Approximate values from a learned model for possibly hypothetical materials

ML-HSE06 with spin–orbit coupling run on Al0.625Ga0.375As0.0625Sb0.9375/AlSb on GaSb(001) (remark: this method failed a lab check) finished: hole barrier from the first layer into the second = 0.14 eV
ML-HSE06 with spin–orbit coupling run on Al0.5625Ga0.4375N/Mg0.25Cd0.125Zn0.625O on GaN(10−10) (remark: this method failed a lab check) finished: hole barrier from the first layer into the second = -0.18 eV
ML-HSE06 with spin–orbit coupling run on Ga0.5In0.5As/Ga0.3125Al0.6875Sb heterojunction, strained to GaAs (001) (remark: this method failed a lab check) finished: hole barrier from the first layer into the second = -0.69 eV
ML-HSE06 with spin–orbit coupling run on Cd0.4375Zn0.5625Se/In0.25Al0.375Ga0.375As heterojunction, strained to InP (001) (remark: this method failed a lab check) finished: hole barrier from the first layer into the second = -0.74 eV
ML-HSE06 with spin–orbit coupling run on Cd0.625Mg0.375S0.8125Te0.1875/GaSb0.625As0.375 heterojunction, strained to InP (110) (remark: this method failed a lab check) finished: hole barrier from the first layer into the second = -1.65 eV
ML-HSE06 with spin–orbit coupling run on In0.0625Al0.9375As0.625Sb0.375/In0.1875Al0.8125As0.625P0.375 heterojunction, strained to InAs (001) (remark: this method failed a lab check) finished: hole barrier from the first layer into the second = 0.25 eV
ML-HSE06 with spin–orbit coupling run on In0.125Al0.6875Ga0.1875N/Al0.5625Ga0.4375N on Al0.25Ga0.75N(0001) (remark: this method failed a lab check) finished: hole barrier from the first layer into the second = 0.05 eV
ML-HSE06 with spin–orbit coupling run on Al0.8125In0.1875As/Al0.25Ga0.75P0.0625Sb0.9375 heterojunction, strained to GaAs (001) (remark: this method failed a lab check) finished: hole barrier from the first layer into the second = -1.37 eV